Estimated by a model fitted to DFT

We ran ML-predicted r²SCAN+rVV10 on LaS(100) (Fm-3m)/Cu2CdGeTe4(001) (I-42m) (remark: this method failed a lab check: work of separation) and found that its work of separation is 1.25 J m-2.

When Fm-3m VN(100) on Pnma PtGe(011) is calculated with ML-predicted r²SCAN+rVV10, the work of separation is 1.38 J m-2.

We ran ML-predicted r²SCAN+rVV10 on BaTiO3(100) (Amm2)/ZrO2(001) (P42/nmc) and found that its work of separation is 1.72 J m-2.

We ran ML-predicted r²SCAN+rVV10 on Cr2AlC(0001) (P63/mmc)/VB(010) (Cmcm) and found that its work of separation is 5.97 J m-2.

When InSe(0001) (P-6m2)/CuBS2(110) (I-42d) is calculated with ML-predicted r²SCAN+rVV10, the work of separation is 0.25 J m-2.

We ran ML-predicted r²SCAN+rVV10 on P4/mmm NbIr(100) on P-3m1 Ta2C(0001) and found that its work of separation is 5.99 J m-2.

When BAs(111)B (F-43m)/SiO2(001) (I-42d) is calculated with ML-predicted r²SCAN+rVV10, the work of separation is 1.46 J m-2.

When F-43m ZnSe(100) on Fddd Ag2SO4(011) is calculated with ML-predicted r²SCAN+rVV10, the work of separation is 1.06 J m-2.